ML estimates for known or invented materials (not first-principles results):

Q: What does ML-r²SCAN, quasi-harmonic to first order give for Y3Ti21Mn40Nb16 in Amm2?
A: The mean linear thermal expansion at 300 K by r2SCAN is 9.4 10⁻⁶/K.

Task: estimate the ML-r²SCAN+D4 result for Er4GeC2 in R-3m.
Answer: energy of formation -0.61 eV/atom

Q: What does ML-r²SCAN+U and PBEsol+U give for V2ZnCdSe2F10 in P-1?
A: The electronic permittivity is 3.58.

Q: What does ML-r2SCAN meta-GGA give for a neutral vacant gallium site (VGa) in Cu8Ga7OsO16 in P1 (under gallium-rich conditions)?
A: The defect formation energy is 2.01 eV.

Task: estimate the ML-r2SCAN meta-GGA result for a neutral vacant scandium site (VSc) in Y5Sc2Cu12Ni5 in P-62m (under scandium-rich conditions).
Answer: defect formation energy 2.60 eV

Task: estimate the ML model of a dielectric-dependent hybrid with spin–orbit coupling result for SrHf0.75Zr0.25O3/Ca0.5Sr0.5ZrO3 grown on La0.5Bi0.5In0.5Lu0.5O3(001) (remark: this method failed a lab check).
Answer: hole barrier from the first layer into the second -0.01 eV

Q: What does ML-r2SCAN meta-GGA give for a neutral vacant sulfur site (Va_S) in V2CrAsS in P3m1 (under sulfur-rich conditions)?
A: The defect formation energy is 3.66 eV.

Task: estimate the ML model of a dielectric-dependent hybrid with spin–orbit coupling result for Na0.5Ag0.5Ta0.5Nb0.5O3/PbGe0.75Zr0.25O3 grown on PbTiO3(001) (remark: this method failed a lab check).
Answer: hole barrier from the first layer into the second -0.25 eV

Task: estimate the ML-r²SCAN+rVV10 with HSE06 band edges result for calcium chromate (100) covered by barium orthovanadate (01-12).
Answer: valence offset (film less substrate) 0.71 eV

Q: What does ML-r2SCAN meta-GGA give for CeNiB2 in Cmcm?
A: The estimated band gap is 0.00 eV.

Task: estimate the ML-r²SCAN+rVV10 with HSE06 band edges result for Fm-3m Pd(111) on P4/nmm SnO(001) (remark: this method failed a lab check).
Answer: electron barrier -0.01 eV

Q: What does ML-r²SCAN+U give for Au2Sb3O6 in C2/m?
A: The estimated band gap is 0.00 eV.

Task: estimate the ML-r2SCAN meta-GGA result for a-Si0.86Mg0.14O1.86 (remark: a learned potential made the glass).
Answer: estimated gap with tail states 4.68 eV

Q: What does ML-HSE06 with spin–orbit coupling give for Hg0.5Mg0.5Se0.75Te0.25/In0.9375Ga0.0625As0.9375Sb0.0625 on ZnTe(001) (remark: this method failed a lab check)?
A: The hole barrier from the first layer into the second is -0.56 eV.

Task: estimate the ML-r²SCAN, quasi-harmonic to first order result for Mg2PdAu in Fm-3m.
Answer: mean linear thermal expansion at 300 K by r2SCAN 18.2 10⁻⁶/K

Task: estimate the ML-r²SCAN with HSE06 band edges result for Zr vacancy in Mg2SiZrP4 in I-4 (in the growth that favours it most) (remark: further charges may be stable).
Answer: formation energy with Fermi level in mid gap 3.00 eV